At 300 K, WO2.35F0.65 has an ML-estimated bandgap of 3.4 electron volts.

At 300 K, TlBi0.2Sb0.8Te2 has an ML-estimated electron work function of 4.2 electron volts.